Surrogate-model predictions

According to ML-predicted r²SCAN+rVV10, Pm-3m TiRe (110)/Fm-3m Rh (100) has a work of separation of 5.9 J/m2. At the ML-predicted r²SCAN+rVV10 level, R-3m MoB2(10-14) on P21/c Ba2Bi2O5(10-1) (remark: this method failed a lab check: work of separation) shows a work of separation of 1 J/m2. According to ML-predicted r²SCAN+rVV10, R-3m Bi (0001)/P4/mmm MnAl (001) has a work of separation of 1.5 J/m2. At the ML-predicted r²SCAN+rVV10 level, P6_3/mmc Pt2Si3 (0001)/P6_3/mmc MnSb (10-10) shows a work of separation of 1.8 J/m2. At the ML-predicted r²SCAN+rVV10 level, Pm-3m PrMg (100)/Fm-3m KF (100) (remark: this method failed a lab check: work of separation) shows a work of separation of 0.7 J/m2. According to ML-predicted r²SCAN+rVV10, F-43m CdS (110)/F-43m CdSe (110) has a work of separation of 1 J/m2. According to ML-predicted r²SCAN+rVV10, I4/mmm WSi2 (001)/P6_3mc ZnO (10-10) (remark: this method failed a lab check: work of separation) has a work of separation of 2.4 J/m2. At the ML-predicted r²SCAN+rVV10 level, Pnma Ca2Sn (100)/P-42_1m BaS3 (001) shows a work of separation of 1.5 J/m2. At the ML-predicted r²SCAN+rVV10 level, Fd-3m ZrMo2 (111)/P-3m1 MgI2 (0001) (remark: this method failed a lab check: work of separation) shows a work of separation of 0.6 J/m2. According to ML-predicted r²SCAN+rVV10, Nb (110) deposited on YAlO3 (001) (remark: this method failed a lab check: a work of adhesion's change between two substrates) has a work of separation of 2.1 J/m2. According to ML-predicted r²SCAN+rVV10, P-6m2 WN (0001)/Cmcm ZrGe2 (001) has a work of separation of 4.2 J/m2. According to ML-predicted r²SCAN+rVV10, P-43n Ag3PO4 (100)/Pnma SrHfO3 (101) has a work of separation of 1.6 J/m2. At the ML-predicted r²SCAN+rVV10 level, CuPd (110) deposited on TaN-terminated tungsten carbide-structured TaN (10−11) (remark: this method has passed no lab check, and failed one on pairs that react) shows a work of separation of 3.1 J/m2. According to ML-predicted r²SCAN+rVV10, Cmcm FeAl6(001) on Fm-3m GeTe(111) (remark: this method failed a lab check: work of separation) has a work of separation of 1.4 J/m2. According to ML-predicted r²SCAN+rVV10, P2_12_12 Pd7Se4 (010)/Pmmn Cu3Al (100) has a work of separation of 2.5 J/m2. According to ML-predicted r²SCAN+rVV10, Immm Na2PtO2 (010)/P4_2/mnm ZnF2 (100) has a work of separation of 1.1 J/m2. At the ML-predicted r²SCAN+rVV10 level, P6_3/mmc Ho (10-10)/P6_3/mmc Ti2AlC (0001) shows a work of separation of 3.1 J/m2. At the ML-predicted r²SCAN+rVV10 level, I-42m NiSi3P4 (102)/R-3c TeO3 (01-12) shows a work of separation of 3 J/m2. At the ML-predicted r²SCAN+rVV10 level, Fm-3m TbAs (100)/I4/mmm TiAl3 (112) shows a work of separation of 1.6 J/m2. At the ML-predicted r²SCAN+rVV10 level, Fm-3m Ac (111)/Pmmn Cu3Ge (100) shows a work of separation of 2.5 J/m2. According to ML-predicted r²SCAN+rVV10, Pnma IrSi (011)/P6_3/mmc Mg (0001) has a work of separation of 2.4 J/m2. At the ML-predicted r²SCAN+rVV10 level, P6_3/mmc Ti2AlN (0001)/P-62m CaP (10-10) (remark: this method failed a lab check: work of separation) shows a work of separation of 2.9 J/m2. At the ML-predicted r²SCAN+rVV10 level, I4/m Ta4N5 (100)/Cmcm ScSi (010) shows a work of separation of 2.5 J/m2. According to ML-predicted r²SCAN+rVV10, I-42d MgGeAs2 (110)/I-42d MgSiAs2 (110) has a work of separation of 1.5 J/m2. According to ML-predicted r²SCAN+rVV10, P6_3/mmc V2GaC (0001)/P6_3/mmc Hf (0001) has a work of separation of 4.8 J/m2. According to ML-predicted r²SCAN+rVV10, I4/mcm Ta2Si (101)/Pm-3m ScPt (110) has a work of separation of 3.3 J/m2. At the ML-predicted r²SCAN+rVV10 level, Pna2_1 BiInO3 (010)/Pnma SrHfO3 (001) shows a work of separation of 2.6 J/m2. According to ML-predicted r²SCAN+rVV10, Pm-3m KMgH3 (110)/F-43m AlP (100) has a work of separation of 1.2 J/m2. According to ML-predicted r²SCAN+rVV10, Fd-3m NdMg2 (110)/Pbcn V2C (110) has a work of separation of 3.1 J/m2. According to ML-predicted r²SCAN+rVV10, P6222 NbGe2(0001) on R-3m Al4C3(0001) (remark: this method failed a lab check: work of separation) has a work of separation of 1.3 J/m2. At the ML-predicted r²SCAN+rVV10 level, R-3m PtCoO2 (11-20)/P2_1/m MoTe2 (001) shows a work of separation of 1.1 J/m2. According to ML-predicted r²SCAN+rVV10, Fd-3m LiGa (111)/Im-3m Cs (110) has a work of separation of 0.4 J/m2.